## amorphous La0.64Hf0.3Te0.03Zr0.03O1.68
ML-r2SCAN+rVV10 results
remark: a learned potential made the glass
Young modulus: 93 GPa

## amorphous Bi43Al32Ba25 oxide
ML-r2SCAN+rVV10 results
remark: a learned potential made the glass
Young modulus: 46.4 GPa

## amorphous Si0.46Ca0.23B0.18Ti0.13O1.68
ML-r2SCAN+rVV10 results
remark: a learned potential made the glass
Young modulus: 63 GPa

## amorphous Ga31In28La23Sn18 oxide
ML-r2SCAN+rVV10 results
remark: a learned potential made the glass
Young modulus: 102 GPa

## amorphous Y0.88Nb0.12O1.62
ML-r2SCAN+rVV10 results
remark: a learned potential made the glass
Young modulus: 113 GPa

## amorphous SiTaBOxNy (Si:Ta:B = 83:9:8, O:N = 84:16)
ML-r2SCAN+rVV10 results
remark: a learned potential made the glass
Young modulus: 82 GPa

## amorphous Ga0.61Si0.27Al0.12O1.635
ML-r2SCAN+rVV10 results
remark: a learned potential made the glass
Young modulus: 94 GPa

## amorphous Ta0.43Al0.39Hf0.11P0.07O2.055
ML-r2SCAN+rVV10 results
remark: a learned potential made the glass
Young modulus: 105 GPa

## amorphous Ge57Al31Mg12 oxide
ML-r2SCAN+rVV10 results
remark: a learned potential made the glass
Young modulus: 89 GPa

## amorphous Ba0.53Y0.35Zr0.12O1.295
ML-r2SCAN+rVV10 results
remark: a learned potential made the glass
Young modulus: 58 GPa

## amorphous Sn52Ga20Al14Si14 oxide
ML-r2SCAN+rVV10 results
remark: a learned potential made the glass
Young modulus: 121 GPa

## amorphous Bi0.61Ba0.39O1.305
ML-r2SCAN+rVV10 results
remark: a learned potential made the glass
Young modulus: 33.3 GPa

## amorphous Ti0.7S0.3
ML-r2SCAN+rVV10 results
remark: a learned potential made the glass
Young modulus: 134 GPa

## amorphous SiAlOxNy (Si:Al = 92:8, O:N = 76:24)
ML-r2SCAN+rVV10 results
remark: a learned potential made the glass
Young modulus: 109 GPa

## amorphous Ca56Ge28Se16
ML-r2SCAN+rVV10 results
remark: a learned potential made the glass
Young modulus: 39.2 GPa

## amorphous Sn0.68Si0.32O2
ML-r2SCAN+rVV10 results
remark: a learned potential made the glass
Young modulus: 94 GPa

## amorphous Ag22Nb63S15
ML-r2SCAN+rVV10 results
remark: a learned potential made the glass
Young modulus: 105 GPa

## amorphous Mo69Bi31 oxide
ML-r2SCAN+rVV10 results
remark: a learned potential made the glass
Young modulus: 42.0 GPa

## amorphous N-Si (40 at.% Si, balance N, mass density 2.391 g cm⁻³)
ML-r2SCAN+rVV10 results
remark: a learned potential made the glass
Young modulus: 179 GPa

## amorphous Ge0.38Te0.28Ti0.21Si0.13O2
ML-r2SCAN+rVV10 results
remark: a learned potential made the glass
Young modulus: 58 GPa

## amorphous Te47Sr22Al18La13 oxide
ML-r2SCAN+rVV10 results
remark: a learned potential made the glass
Young modulus: 50.7 GPa

## amorphous Hf42Al32Nb26 oxide
ML-r2SCAN+rVV10 results
remark: a learned potential made the glass
Young modulus: 130 GPa

## amorphous C–H (76 at.% C and 24 at.% H, mass density 2.910 g cm⁻³)
ML-r2SCAN+rVV10 results
remark: a learned potential made the glass
Young modulus: 615 GPa

## amorphous SiMgOxNy (Si:Mg = 78:22, O:N = 42:58)
ML-r2SCAN+rVV10 results
remark: a learned potential made the glass
Young modulus: 170 GPa

## amorphous Ge40S42Se6Te12
ML-r2SCAN+rVV10 results
remark: a learned potential made the glass
Young modulus: 23.9 GPa

## amorphous HfAlWOxNy (Hf:Al:W = 49:30:21, O:N = 69:31)
ML-r2SCAN+rVV10 results
remark: a learned potential made the glass
Young modulus: 143 GPa

## amorphous Ge22Se23Sn12Te43
ML-r2SCAN+rVV10 results
remark: a learned potential made the glass
Young modulus: 21.8 GPa

## amorphous K0.54Hf0.29Sr0.17O1.02
ML-r2SCAN+rVV10 results
remark: a learned potential made the glass
Young modulus: 44.2 GPa

## amorphous Si37Al26Ca25B12 oxide
ML-r2SCAN+rVV10 results
remark: a learned potential made the glass
Young modulus: 72 GPa

## amorphous Zr0.68Ta0.22La0.1O2.06
ML-r2SCAN+rVV10 results
remark: a learned potential made the glass
Young modulus: 122 GPa

## amorphous W49H39Co12
ML-r2SCAN results
remark: a learned potential made the glass; the modulus is about 15% above a fully relaxed glass's
Young modulus: 188 GPa

## a-SnO₂-SiO₂-In₂O₃-Al₂O₃ (molar ratio 58.4:29.2:7.3:5.1)
ML-r2SCAN+rVV10 results
remark: a learned potential made the glass
Young modulus: 105 GPa